Calculated results with some random noise added

We ran approximate HSE06 on Zr_Hf in ferroelectric orthorhombic hafnia and found that its (0/-) defect level above the top of the valence band is 6.18 eV.
We ran approximate HSE06 on Hᵢ–Hᵢ in theta-aluminum oxide (space group C2/m) and found that its binding energy Eb for Fermi level at the valence band maximum (positive if bound) is -0.12 eV.
We ran approximate HSE06 on N_O–V_O in monoclinic zirconium dioxide (space group P2₁/c) and found that its binding energy Eb for neutral defects (positive if bound) is 2.96 eV.
We ran approximate HSE06 on O_N–Nᵢ in wurtzite gallium(III) nitride (space group P6₃mc) (remark: O_N–N_i(-2) has rearranged away from the named sites) and found that its binding energy Eb for O_N• + Nᵢ′ + 2 e⁻ -> (O_N–Nᵢ)′′ (positive if bound) is 2.03 eV.
We ran approximate HSE06 on Ge_Si–V_Si in 4H-silicon carbide (space group P6₃mc) (remark: Ge_Si–v_Si(+1) can rearrange into a lower defect; Ge_Si–v_Si(0) can rearrange into a lower defect; Ge_Si–v_Si can rearrange into a lower defect; at or just beyond a band edge in HSE06) and found that its (+/0) defect level above the top of the valence band is 0.41 eV.
We ran approximate HSE06 on S on O's site next to Zr on Si's site in alpha-quartz SiO2 (space group P3221) and found that its binding energy Eb for S_O× + Zr_Si× -> (S_O–Zr_Si)× (positive if bound) is -0.02 eV.
We ran approximate r²SCAN on interstitial silver diffusion in ordered crystalline IGZO (2+ charge state, unpaired electrons: 1) (remark: In r2SCAN a form with the displaced host atom further from the guest, or the host further rearranged, lies up to 0.2 eV below the lowest compact form) and found that its E_mig along [0 1 0] is 0.78 eV.
When Cl_O–Zn_Ga in monoclinic gallium(III) oxide is calculated with approximate HSE06, the binding energy Eb for Cl_O• + Zn_Ga× -> (Cl_O–Zn_Ga)• (positive if bound) is 0.3 eV.
We ran approximate HSE06 on Ga_Al–V_N in wurtzite aluminum nitride (remark: at or just beyond a band edge in HSE06) and found that its (2-/3-) defect level above the top of the valence band is 5.84 eV.
We ran approximate HSE06 on C on O's site in rutile SnO2 (space group P42/mnm) and found that its (2+/-) defect level above the top of the valence band is 2.24 eV.
When interstitial copper diffusion in bulk 2H-tungsten disulphide (1+ charge state) is calculated with approximate r²SCAN, the migration barrier within the (0 0 1) plane is 0.95 eV.
We ran approximate HSE06 on Mg_Zn–Si_Zn in wurtzite zinc(II) oxide (space group P6₃mc) and found that its binding energy Eb for Fermi level at the conduction band minimum (positive if bound) is -0.32 eV.